Machine-learning estimates, not calculations

According to surrogate DFT-HSE06, the N_{i}-O_{i} complex in monoclinic Ga2O3 (remark: shallow levels aren't counted) has a (-/3-) CTL above the VBM of 3.72 eV.

At the ML-estimated DFT-HSE06 level, Pt on Si's site next to interstitial Cu in diamond cubic Si (space group Fd-3m) (remark: shallow levels aren't counted) shows a (0/-) CTL above the VBM of 0.84 eV.